Rough figures, taken from calculations and perturbed at random.

Within approximate r2SCAN+rVV10 with HSE06 band edges, the p-type Schottky barrier height for a film of P42/mnm Ti2N(110) on C2/c Y2GeO5(20-1) (remark: this method failed a lab check: a barrier's change between two metals on one substrate) comes to about 5.15 eV.
Turning to S on As's site next to Sn on Ga's site in zinc-blende GaAs (F-43m), the approximate DFT-HSE06 pair binding energy ((S_{As}–Sn_{Ga})^× from S_{As}^• + Sn_{Ga}^• + 2 e⁻, positive if bound) amounts to 0.45 eV.
This section concerns a Ca_{Ga}-In_{Ga} pair in monoclinic Ga2O3, whose pair binding energy (neutral pair from neutral constituents, positive if bound) in approximate DFT-HSE06 is about 0.00 eV.
For CdTe/MgS0.0625Te0.9375 on CdTe(110), the hole barrier from CdTe into MgS0.0625Te0.9375 at the approximate HSE06 + spin-orbit coupling level of theory is 0.46 eV.
The table lists the approximate r2SCAN+rVV10 interfacial work of separation for P-4m2 InGaAs2(100) [zincblende (110)] on Pn-3m Cu2O(110) as about 1.06 J/m^2.
Approximate DFT-HSE06 predicts the pair binding energy (neutral pair from neutral constituents, positive if bound) for a Re_{W}-H_{i} pair in 2H-WSe2 (remark: the donor level of Re_W is probably too deep) to be 1.07 eV.
Approximate DFT-HSE06 predicts the transition level ε(0/2-) measured down from the CBM for a Sr_{Hf}-Zr_{Hf} pair in polar orthorhombic HfO2 (Pca21) to be 4.94 eV.
The approximate DFT-r2SCAN number for the vacancy–solute binding energy (positive values indicate attraction) of silver-vacancy-assisted migration of silver-site nickel in fcc Ag is about 0.1 eV.
The approximate HSE06 + spin-orbit coupling prediction for the electron barrier from In0.4375Al0.5625As0.9375P0.0625 into In0.375Ga0.625P of the In0.4375Al0.5625As0.9375P0.0625–In0.375Ga0.625P heterointerface, strained to GaP0.5625Sb0.4375 (001) is about -0.15 eV.
With the approximate DFT-r2SCAN functional, the intergranular segregation free energy for Nb in Ru at 600 K works out to -0.30 eV.
In the case of the AlGaN2(10-10)–CoGa interface (remark: this method failed its lab check), the p-type Schottky barrier height from approximate r2SCAN with HSE06 band edges is about 2.56 eV.
